amorphous BaO/1L MoSe₂ interface by ML-r2SCAN with hybrid band edges (remark: a learned potential made the glass; this method failed a lab check) -> CBO (BaO − MoSe₂) 2.31 eV